Estimated by a model fitted to DFT

Compound, Space group, System, Functional, Remark, Result
beta-Si3N4, -, nearest-neighbour configuration of Sr on the Si sublattice and the P-on-Si substitution, estimated HSE06, shallow levels aren't counted, +2/+1 thermodynamic level (from VBM) 0.14 eV
alpha-Al2O3, R-3c, one Ga atom in place of a host Al atom and the Fe_Al substitutional defect side by side, ML-estimated HSE06, -, pair binding energy (Fe_Al(-1) + Ga_Al(0) → Fe_Al–Ga_Al(-1)) 0.02 eV